| compound | functional | remark | static dielectric constant |
|---|---|---|---|
| non-crystalline HfLaOxNy (Hf:La = 88:12, O:N = 65:35) | ML-r2SCAN | a learned potential made the glass | 23.7 |
| non-crystalline Hf0.41Te0.42S0.17 | ML-r2SCAN | a learned potential made the glass | 19.5 |
| non-crystalline Ti0.78Ge0.22O2 | ML-r2SCAN | a learned potential made the glass | 21.8 |
| non-crystalline SiAlHfOxNy (Si:Al:Hf = 50:36:14, O:N = 75:25) | ML-r2SCAN | a learned potential made the glass | 8.4 |
| non-crystalline Ge0.11Si0.32Te0.57 | ML-r2SCAN | a learned potential made the glass | 12.5 |
| non-crystalline Zr0.59La0.41O1.795 | ML-r2SCAN | a learned potential made the glass | 24.6 |
| non-crystalline Hf0.67Si0.33O2 | ML-r2SCAN | a learned potential made the glass | 12.4 |
| non-crystalline Si0.51Ge0.4Ti0.09O2 | ML-r2SCAN | a learned potential made the glass | 4.89 |
| non-crystalline Ti0.61Ta0.28Zr0.11O2.14 | ML-r2SCAN | a learned potential made the glass | 26.0 |
| non-crystalline Ge0.61Al0.32Zn0.07O1.77 | ML-r2SCAN | a learned potential made the glass | 7.8 |
| amorphous B56Si29Al15 oxynitride with 64% N | ML-r2SCAN | a learned potential made the glass | 6.19 |
| non-crystalline In0.66Si0.34O1.67 | ML-r2SCAN | a learned potential made the glass | 11.6 |